Estimates for ideal, clean interfaces

According to estimated r²SCAN+rVV10, Pnnm CuSe2(101) on Im-3m K(110) has a W$_{sep}$ of 1.42 J/m².
At the estimated r²SCAN+rVV10 level, Au(111) on Ta3N5(110) (pseudobrookite structure) (remark: this method failed its lab check) shows a W$_{sep}$ of 0.97 J/m².
According to estimated r²SCAN+rVV10, the CaMoO$_4$(112)/Au(111) interface (remark: this method failed a lab check: a work of adhesion's change between two substrates) has a W$_{sep}$ of 0.45 J/m².
At the estimated r²SCAN+rVV10 level, rhombohedral CaMgC$_2$O$_6$(10-14) with a cubic SrTl(100) overlayer (remark: this method failed a lab check: work of separation) shows a W$_{sep}$ of 0.64 J/m².
According to estimated r²SCAN+rVV10, hexagonal PtSb(10-10) with a cubic Fe(110) overlayer has a W$_{sep}$ of 2.53 J/m².
At the estimated r²SCAN+rVV10 level, rhombohedral TlSbTe$_2$(0001) with a cubic Co$_2$MnSi(111) overlayer (remark: this method failed a lab check: work of separation) shows a W$_{sep}$ of 1.55 J/m².
At the estimated r²SCAN+rVV10 level, post-perovskite CaPtO$_3$(110) with a hexagonal V$_2$AlC(0001) overlayer (remark: this method failed a lab check: work of separation) shows a W$_{sep}$ of 5.64 J/m².
According to estimated r²SCAN+rVV10, Im-3m W(110) on I4/mmm Na2HgO2(110) (remark: this method failed a lab check: work of separation) has a W$_{sep}$ of 2.82 J/m².
At the estimated r²SCAN+rVV10 level, cubic Ge(100) with a MoSi2-type TaNi$_2$(110) overlayer (remark: this method failed a lab check: work of separation) shows a W$_{sep}$ of 2.72 J/m².
According to estimated r²SCAN+rVV10, bcc Cr(110) with an orthorhombic FeAl$_6$(111) overlayer has a W$_{sep}$ of 3.83 J/m².
According to estimated r²SCAN+rVV10, trigonal SiO$_2$(10-10) with an orthorhombic GeS(001) overlayer has a W$_{sep}$ of 1.61 J/m².
At the estimated r²SCAN+rVV10 level, P63/mmc Ti(0001) on I-42m Cu2CdSnTe4(101) (remark: this method failed a lab check: work of separation) shows a W$_{sep}$ of 2.84 J/m².